cubic TiZrBa₂O₆ (No. 225), Al substituting for Ti / ML-r2SCAN with HSE06 band edges (remark: further charges may be stable) / acceptor level (0/-) above Ev 0.63 eV
ZrSi (010) on cubic ZrO₂ (111) / ML-r2SCAN+rVV10 (remark: this method failed a lab check) / separation work 1.15 J m-2